Learned estimates of DFT results (not first-principles results):

At the ML-r2SCAN+rVV10 level, Cs6SeCl4 (space group R-3c) shows a hole effective mass of 10.2 m₀.